Estimates from a network trained on simulations for materials that may not exist.

SbYZn2In2 (P-3m1) was studied in ML-DFT (r2SCAN), where its interband ε2 (1 eV) equals 49.4.
LaPdAu4 (P-6m2) was studied in ML-DFT (r2SCAN), where its interband ε2 (1 eV) equals 29.3.
Within ML-DFT (r2SCAN), AgPt2Bi2 (P4/mbm) is found to have an interband ε2 (1 eV) of 41.7.
Y5Rh2Ag2 (Cmce) was studied in ML-DFT (r2SCAN), where its interband ε2 (1 eV) equals 38.1.
Within ML-DFT (r2SCAN), Mg3NiPd2In3 (P-62m) is found to have an interband ε2 (1 eV) of 43.0.
Ca2IrCoN (P4/mmm) was studied in ML-DFT (r2SCAN), where its interband ε2 (1 eV) equals 26.2.
In7SiAl4 (P-3m1) was studied in ML-DFT (r2SCAN), where its interband ε2 (1 eV) equals 80.
Within ML-DFT (r2SCAN), CrCu2Au (I-4m2) is found to have an interband ε2 (1 eV) of 31.2.
Within ML-DFT (r2SCAN), In8IrPd2Rh (P-1) is found to have an interband ε2 (1 eV) of 32.3.
SrCoC (P4/nmm) was studied in ML-r²SCAN+rVV10, where its interband ε2 (1 eV) equals 19.0.
Within ML-DFT (r2SCAN), MgSc2Mn3Mo6 (P4/nmm) is found to have an interband ε2 (1 eV) of 48.4.
Within ML-DFT (r2SCAN), CaPt4In3 (R-3m) is found to have an interband ε2 (1 eV) of 30.2.